Task: estimate the ML-r2SCAN result for Hf$_4$VC$_3$P$_2$ [#44].
Answer: interband ε2 (0.5 eV) 38.0

Q: What does ML-PBEsol give for CrCo$_3$ [#221]?
A: The volume is 9.95 Å³ per atom.